Surrogate-model predictions for known or invented materials (not calculations).

CaSRuGe2 (I-4m2) | ML-DFT (r2SCAN) | average interband contribution to Im(ε) in the 800–2500 nm range: 16
YTi2Pd2 (I4/mmm) | ML-DFT (r2SCAN) | elastic stiffness constant C12: 100 GPa
Rh2AuSn (I4/mmm), (112) surface | ML-DFT (r2SCAN) | mean in-plane tensile surface stress: 3.0 N/m
Mg2FeGa8 (P4/mmm) | ML-DFT (r2SCAN) | reflectance at 650 nm: 74 %
V4Ge (I4/m) | ML-DFT (r2SCAN) | reflectance at 633 nm: 56 %
ScAlTeS2 (P-3m1) | ML-DFT (r2SCAN) | mean longitudinal optical phonon energy: 40 meV
K2ZnF4 (Pnma) | ML-DFT (r2SCAN) | mean longitudinal optical phonon energy: 32 meV
K2BiNpS4 (P2/m) | ML-r2SCAN+rVV10 | average phonon frequency: 148 1/cm
Mg9Cr12Pd8 (C2/m) | ML-DFT (r2SCAN) | imaginary part of the dielectric constant due to interband transitions at 1 eV: 38
Pr2TiAg17Sb2 (C2/c) | ML-DFT (r2SCAN) | visible light transmittance of a 10 nm film: 26 %
Ag8Cd16Ga7PS32 (I-42m) | ML-HSEsol | total magnetic moment per atom: 0.00 Bohr magnetons per atom
Ga8BiAs7 (F-43m), at 300 K | ML-DFT (r2SCAN) | 50% quantile of the κL-weighted phonon frequency distribution: 49 1/cm